Estimates from a network trained on simulations for real and hypothetical materials (not first-principles results)

Calculations on NbRbLi2O4 in P1, no. 1 with ML-r2SCAN meta-GGA yield an electron density of states mass of 0.86 m_e.